LuNa3S3 (space group #221)
functional: ML-r²SCAN
modulus of rigidity: 31.2 GPa

amorphous La2O3-HfO2-SiO2-Al2O3 (molar ratio 24.7:34.2:28.8:12.3)
functional: ML-r²SCAN+rVV10
remark: a learned potential made the glass
modulus of elasticity: 96 GPa

Cd0.3125Mg0.6875S/ZnS0.1875Se0.8125 on AlAs(001)
functional: ML-HSE06 + SOC
remark: this method failed a lab check
valence band step from the second layer to the first layer: -1.15 eV

AlCaSi (space group #194)
functional: ML-r²SCAN, quasi-harmonic to first order
r²SCAN orientation-averaged coefficient of linear thermal expansion at room temperature: 13.8 10⁻⁶/K

Pb2FeTaO6 (space group I4mm)
functional: ML-r²SCAN+U
K_0: 110 GPa

AuHf3N (space group #217), neutral N vacancy (V_N), nitrogen-rich environment
functional: ML-r²SCAN
defect formation enthalpy ΔH_f: 4.59 eV

Y6P2Se3Te (space group #12)
functional: ML-HSE06
estimated band-gap energy: 0.00 eV

Pt2Sn3/α-Ga2O3(0001) Schottky contact
functional: ML-r²SCAN with HSE06 band edges
remark: this method failed a lab check
n-SBH: 1.50 eV

Na2Al2Se3 (space group C2/m), Rh on Na's site
functional: ML-HSE06
remark: further charges may be stable
transition level ε(+/0) measured from the VBM: 0.84 eV

Be2Ge2As3P (space group #5), P vacancy (V_P)
functional: ML-r²SCAN with HSE06 band edges
remark: further charges may be stable
transition level ε(0/-) measured from the VBM: 0.75 eV

Li6FeSi4Sn4RuO24 (space group #2)
functional: ML-HSE06
estimated band-gap energy: 1.83 eV

PtCu6SO9 (space group #169)
functional: ML-r²SCAN+U
effective mass of electrons: 3.1 m_0